Please note that all values here are machine-learned estimates of the indicated method's results, not actual calculations or measurements. Some random noise has been added.

Evaluating the relaxed work of separation (impurity left on the energetically preferred surface) for an interface holding 7.5 atoms/nm² of N between Ir(001) and IrO2(110) (remark: not checked against measurements) with ML-r²SCAN gives about 0.9 J/m2.
System: the Au(111)/LiTaO3(10-10) boundary decorated with 12.8 C atoms per square nanometre (remark: this method failed a lab check: a work of adhesion's change between two substrates); functional: ML-r²SCAN+rVV10; interfacial work of separation (both surfaces relaxed, impurity retained by the one that binds it more strongly): about 0.3 J/m2.
The relaxed work of separation (cost per unit area of detaching the film, with the impurity on the more favourable face) that ML-r²SCAN assigns to the Ir(111)-on-Sr2TiO4(001) interface carrying an amount of S equivalent to 0.54 ML (remark: not checked against measurements) is 0.3 J/m2.
Density functional theory with ML-HSE06 puts the binding energy (neutral defects, positive means attraction) for a Ti-for-Ge substitution next to Ti at an interstitial site (Ti_Ge–Tiᵢ) in rutile GeO₂ at about 1.55 eV.
